Estimated by a model fitted to DFT

[surrogate r²SCAN+rVV10] NbGa3(001) [I4/mmm] on a rubidium iodide (110) [Fm-3m] substrate (remark: this method failed a lab check: work of separation): interface separation energy = 0.42 J/m2
[surrogate r²SCAN+rVV10] TiGa3(101) [I4/mmm] on a pentamolybdenum trisilicide (110) [I4/mcm] substrate: interface separation energy = 3.71 J/m2